## lanthanum chromate(V) (LaCrO4) (space group I41/a, No. 88)
ML-r²SCAN+U results
ΔHf: -2.81 eV atom⁻¹

## In4S9Sb2 (space group P21/m, No. 11)
ML-r²SCAN results
ΔHf: -0.59 eV atom⁻¹